ML estimates (not simulated directly):

formula & method & unrelaxed work of separation [J/m²] \\
\hline
As(0001)/single-layer GaS contact & ML-r²SCAN+rVV10 & 0.22 \\
Pd(111)/single-layer Bi$_{2}$Te$_{3}$ contact & ML-r²SCAN+rVV10 & 1.86 \\
VTe$_{2}$/single-layer GaS contact & ML-r²SCAN+rVV10 & 0.25 \\
Ti$_{3}$C$_{2}$Cl$_{2}$/single-layer SnS$_{2}$ contact & ML-r²SCAN+rVV10 & 0.23 \\
Ag(100)/single-layer WS$_{2}$ contact & ML-r²SCAN+rVV10 & 0.68 \\
Y(0001)/single-layer SnO contact & ML-r²SCAN+rVV10 & 1.35 \\
Ca$_{2}$N/single-layer GeS contact & ML-r²SCAN+rVV10 & 2.28 \\
CoSi$_{2}$(110)/single-layer arsenene contact & ML-r²SCAN+rVV10 & 1.34 \\
VSe$_{2}$/single-layer PbI$_{2}$ contact & ML-r²SCAN+rVV10 & 0.20 \\
TiN(110)/single-layer phosphorene contact & ML-r²SCAN+rVV10 & 2.02 \\
NbSe$_{2}$/single-layer GeS contact & ML-r²SCAN+rVV10 & 0.34 \\
TaS$_{2}$/single-layer MoTe$_{2}$ contact & ML-r²SCAN+rVV10 & 0.36 \\